{"formula": "K3LiZr3S8", "sg": "R-3m", "xc": "ML-r²SCAN+rVV10", "predicted energy band gap [eV]": 1.6}
{"formula": "Ca1 Mo1 O8 Ta2", "sg": "No. 12", "xc": "ML-r²SCAN+U", "predicted energy band gap [eV]": 1.4}
{"formula": "HfZrMo", "sg": "I4mm", "xc": "ML-r2SCAN", "predicted energy band gap [eV]": 0.0}
{"formula": "ZrLa2Ga6 intermetallic", "sg": "No. 25", "xc": "ML-r2SCAN", "predicted energy band gap [eV]": 0.0}
{"formula": "lutetium nickel silicide LuNiSi", "sg": "No. 189", "xc": "ML-r2SCAN", "predicted energy band gap [eV]": 0.0}
{"formula": "C2H13B11KAsO", "sg": "No. 9", "xc": "ML-r²SCAN+rVV10", "predicted energy band gap [eV]": 4.2}
{"formula": "Rh5IrPt2 intermetallic", "sg": "No. 139", "xc": "ML-r2SCAN", "predicted energy band gap [eV]": 0.0}
{"formula": "lithium nickel copper silicide Li3Ni6Cu3Si4", "sg": "No. 216", "xc": "ML-r2SCAN", "predicted energy band gap [eV]": 0.0}